Neural-network predictions for materials that may not exist (not simulated directly)

[ML-r²SCAN+rVV10 with HSE06 band edges] Pnma YScO3(100) on I-42d CuInSe2(110): valence band step from CuInSe2 to YScO3 = -2.45 eV
[ML-r²SCAN+rVV10 with HSE06 band edges] M'-GdTaO4(11-1) grown on tetragonal InGaAs2(001) [zincblende (100)] (remark: 4f levels left out): valence band step from InGaAs2 to GdTaO4 = -4.11 eV
[ML-r²SCAN+rVV10 with HSE06 band edges] I41/a CaMoO4(001) on C2/c Ta2O5(100): valence band step from Ta2O5 to CaMoO4 = -0.55 eV
[ML-r²SCAN+rVV10 with HSE06 band edges] trigonal La2O2S(0001) grown on trigonal SiO2(01-11): valence band step from SiO2 to La2O2S = 2.28 eV
[ML-r²SCAN+rVV10 with HSE06 band edges] orthorhombic YCuS2(100) grown on cubic In2O3(110), coincidence cell 2: valence band step from In2O3 to YCuS2 = 2.28 eV
[ML-r²SCAN+rVV10 with HSE06 band edges] F-43m CdSe(110) on P63/mmc MoS2(0001): valence band step from MoS2 to CdSe = -0.39 eV
[ML-r²SCAN+rVV10 with HSE06 band edges] orthorhombic YCuS2(001) grown on cubic Si(111), coincidence cell 2: valence band step from Si to YCuS2 = -1.27 eV
[ML-r²SCAN+rVV10 with HSE06 band edges] trigonal La2O2S(0001) grown on rock-salt LiF(100): valence band step from LiF to La2O2S = 3.79 eV
[ML-r²SCAN+rVV10 with HSE06 band edges] cubic Ge(100) grown on brownmillerite Ba2In2O5(100): valence band step from Ba2In2O5 to Ge = 1.30 eV
[ML-r²SCAN+rVV10 with HSE06 band edges] cubic ZrO2(111) grown on orthorhombic K2PtS2(011): valence band step from K2PtS2 to ZrO2 = -3.39 eV
[ML-r²SCAN+rVV10 with HSE06 band edges] trigonal Pr2O2S(0001) grown on orthorhombic KCuO2(010) (remark: 4f levels left out): valence band step from KCuO2 to Pr2O2S = -0.26 eV
[ML-r²SCAN+rVV10 with HSE06 band edges] rhombohedral RbTmS2(10-14) grown on cubic GaSb(110) (remark: 4f levels left out): valence band step from GaSb to RbTmS2 = -1.76 eV
[ML-r²SCAN+rVV10 with HSE06 band edges] tetragonal ThOSe(001) grown on orthorhombic ScAlN2(110) [wurtzite (10-10)], coincidence cell 2: valence band step from ScAlN2 to ThOSe = -0.26 eV
[ML-r²SCAN+rVV10 with HSE06 band edges] cubic PbS(110) grown on rhombohedral CaPtF6(01-12): valence band step from CaPtF6 to PbS = 3.76 eV
[ML-r²SCAN+rVV10 with HSE06 band edges] R-3m KErS2(10-14) on F-43m CdTe(110) (remark: 4f levels left out): valence band step from CdTe to KErS2 = -0.83 eV
[ML-r²SCAN+rVV10 with HSE06 band edges] Fm-3m GeTe(100) on P21/c ZnAs2(100): valence band step from ZnAs2 to GeTe = 0.38 eV
[ML-r²SCAN+rVV10 with HSE06 band edges] zircon-type CaCrO4(100) grown on TiO2(100) [P42/mnm]: valence band step from TiO2 to CaCrO4 = -0.94 eV
[ML-r²SCAN+rVV10 with HSE06 band edges] cubic SrS(100) grown on zinc-blende BeTe(110): valence band step from BeTe to SrS = -0.75 eV
[ML-r²SCAN+rVV10 with HSE06 band edges] orthorhombic MgSiN2(010) grown on rhombohedral MnTiO3(01-12): valence band step from MnTiO3 to MgSiN2 = -0.65 eV
[ML-r²SCAN+rVV10 with HSE06 band edges] hexagonal BN(0001) grown on cubic SrTiO3(100): valence band step from SrTiO3 to BN = 0.26 eV
[ML-r²SCAN+rVV10 with HSE06 band edges] Ia-3 Y2O3(110) on Pmn21 Cu2MgSiS4(110): valence band step from Cu2MgSiS4 to Y2O3 = -1.89 eV
[ML-r²SCAN+rVV10 with HSE06 band edges] rhombohedral NaHoS2(10-14) grown on cuprite Cu2O(110) (remark: 4f levels left out): valence band step from Cu2O to NaHoS2 = -0.91 eV
[ML-r²SCAN+rVV10 with HSE06 band edges] cubic ZnAl2O4(110) grown on monoclinic ZrSe3(101): valence band step from ZrSe3 to ZnAl2O4 = -2.90 eV
[ML-r²SCAN+rVV10 with HSE06 band edges] tetragonal AgInSe2(110) grown on hexagonal ZnO(0001)A: valence band step from ZnO to AgInSe2 = 1.55 eV